Surrogate-model predictions

Formula; Functional; Remark; Result
cubic vanadium(100)/orthorhombic calcium titanate (100); estimated r2SCAN+rVV10; this method failed a lab check: work of separation; work of separation (WoS) 2.8 J/m2
cubic TiTc(111)/cubic Pd13Te3(111); estimated r2SCAN+rVV10; -; work of separation (WoS) 5.08 J/m2
tetragonal titanium hydride (101)/orthorhombic platinum monogermanide (011); estimated r2SCAN+rVV10; -; work of separation (WoS) 1.53 J/m2
orthorhombic yttrium monosilicide (010)/rhombohedral RbSmO2(10-11); estimated r2SCAN+rVV10; this method failed a lab check: work of separation; work of separation (WoS) 0.83 J/m2
cubic silicon(110)/cubic ruthenium disulfide (100); estimated r2SCAN+rVV10; -; work of separation (WoS) 2.1 J/m2
Im-3m Nb(110) on Fm-3m K2Se(111); estimated r2SCAN+rVV10; this method failed a lab check: work of separation; work of separation (WoS) 0.52 J/m2
cobalt aluminide (110)/strontium oxide (110) (rock salt structure); estimated r2SCAN+rVV10; this method failed a lab check: a work of adhesion's change between two substrates; interfacial cleavage energy 1.34 J/m2
tetragonal protactinium(101)/tetragonal diplatinum silicide (100); estimated r2SCAN+rVV10; -; work of separation (WoS) 4.46 J/m2
ruthenium(0001)/vanadium disilicide (0001) (C40 structure); estimated r2SCAN+rVV10; this method has passed no lab check, and failed one on pairs that react; interfacial cleavage energy 5.35 J/m2
cubic HoTl(110)/cubic AuZn(110); estimated r2SCAN+rVV10; -; work of separation (WoS) 2.22 J/m2
tetragonal Nb4O5(201)/hexagonal lithium arsenide (0001); estimated r2SCAN+rVV10; this method failed a lab check: work of separation; work of separation (WoS) 1.01 J/m2
cubic neodymium monosulfide (100)/hexagonal niobium disilicide (0001); estimated r2SCAN+rVV10; -; work of separation (WoS) 1.87 J/m2
cubic PrPt2(110)/cubic VRh3(110); estimated r2SCAN+rVV10; -; work of separation (WoS) 4.38 J/m2
P63mc CdBr2(0001) on Cmcm MgTi2O5(001); estimated r2SCAN+rVV10; -; work of separation (WoS) 0.29 J/m2
hexagonal potassium arsenide (10-10)/rhombohedral indium fluoride (01-12); estimated r2SCAN+rVV10; -; work of separation (WoS) 1.33 J/m2
cubic TmTl(110)/hexagonal tungsten diboride (0001); estimated r2SCAN+rVV10; -; work of separation (WoS) 3.37 J/m2